Surrogate-model predictions

Calculations on Hf on Ga's site next to W on Ga's site in wurtzite GaN with estimated HSE06 yield a binding energy for all-neutral constituents of 0.41 eV. With ML-predicted HSE, we obtain for vanadium (V, which isn't a vacancy) on C's site next to interstitial H in 4H-SiC in P63mc a binding energy (positive if they attract) (vanadium_C(+1) + H_i(-1) → vanadium_C–H_i(0)) of 1.61 eV. Calculations on interstitial N directly beside O at an interstitial site in low quartz (SiO2) with surrogate HSE06 yield a binding energy of the -1 complex of 2.59 eV. With surrogate HSE06, we obtain for a nearest-neighbor pair of a N interstitial and Al substituting for Hf in monoclinic HfO2 a binding energy for Al_Hf(+1) + N_i(+3) → Al_Hf–N_i(+4) of 2.31 eV. With ML-HSE06, we obtain for a single Zn atom replacing In immediately neighbouring interstitial O in zinc-blende InP a Fermi-level-dependent binding energy at the valence band's top of 0.12 eV. Calculations on the first-neighbour pair formed by the Y_Si substitutional defect and Cl substituting for N in orthorhombic Si2N2O with surrogate HSE06 yield a binding energy evaluated at the valence band's top of 0.77 eV. With ML-estimated HSE06, we obtain for Ca on Ge's site next to Y on Ge's site in rutile GeO2 (remark: shallow levels aren't counted) a +1/0 charge-state transition energy above the VBM of 0.4 eV. Calculations on a C atom occupying a N site paired with Mn substituting for Al in 2H-AlN with ML-predicted HSE06 (remark: shallow levels aren't counted) yield a transition level above valence band (+1/0) of 1.67 eV.